Estimates, from a fitted model

Table. ML-estimated bandgap [eV].
Ba3Fe2I2O5 (I4/mmm) 1.88
Cu0.42Bi1.5Si0.5Se3 0.76
Mg0.98Sn0.02O 6.75
SeTiO3 2.84
Te0.2PbS0.8 (Fm-3m) 0.37
Al3MoP3CoO15 2.92
Ba2LuTaO6 4.54
LiMn0.8Cu0.2C3N3 (P21/c) 2.93
La0.995Gd0.005I3 3.30
GaZn5.63Sn0.37O8 3.06
SmCr0.8B0.2S3 (Pnma) 1.26
HoCdO3 3.51
Zr2InCoS2N3 1.51
Cs4CdBr0.12Cl5.88 5.49
Ba2LaGdSe5 2.21
K2NiGe0.16Si3.84O10 5.03
Sr2Zn0.9Ca0.1O2Cl2 3.87
Ba0.5Zn0.5Se 2.68
CuAl16Hg2STe26 1.39
Gd0.5Lu0.5FeO3 1.90
Zn0.013Cd0.637Sn1.07Sb1.99Te5 0.44
Rb0.97K1.03NiO2 2.30
TlLu2O4 2.86
Na2GdCu3Te4 0.98